Estimates for ideal, clean interfaces

formula, method, remark, work of separation [J m⁻²]
P63/mmc Cd(10-10)/P63/mmc Ho(0001) interface, surrogate r2SCAN+rVV10, -, 2.09
P63/mcm Y5Si3(10-10)/Fm-3m NaBr(100) interface, surrogate r2SCAN+rVV10, this method failed a lab check: work of separation, 0.54
Cd(0001) on Mo5Si3(101) (W5Si3 structure), surrogate r2SCAN+rVV10, "this method has passed no lab check, and failed one on pairs that react", 2.17
Im-3m W(100)/Cmc21 K2Se3(110) interface, surrogate r2SCAN+rVV10, this method failed a lab check: work of separation, 2.49
Cmcm NiB(010)/Fd-3m Pd13Te3(100) interface, surrogate r2SCAN+rVV10, -, 3.19
R-3c AlF3(01-12)/P2/c ZnWO4(010) interface, surrogate r2SCAN+rVV10, -, 0.67
P63/mmc PtSb(10-11)/I-42d AgInS2(110) interface, surrogate r2SCAN+rVV10, this method failed a lab check: work of separation, 1.1
Pm-3m ZrRh3(110) on F-43m LiZnP(110), surrogate r2SCAN+rVV10, this method failed a lab check: work of separation, 3.09